Learned estimates of DFT results for real and hypothetical materials (not first-principles results)

Within ML-r²SCAN, AuZr (space group I-43d) is found to have a bulk resistivity at room temperature of 92 uOhm cm. Within ML-r²SCAN, Pa5Fe12Si5BiSb3 (space group Cm) is found to have an enthalpy of formation of -0.3 eV/atom. Within ML-DD-RSH-CAM, F_Se in SeTe2 (space group P63mc) (remark: further charges may be stable) is found to have an ε(0/+) − E_v of 0.7 eV. Within ML-r2SCAN+rVV10, Mg4TeSe3 (space group P4/nmm) (at 300 K) is found to have an isotopically pure lattice thermal conductivity of 5 W/(m·K).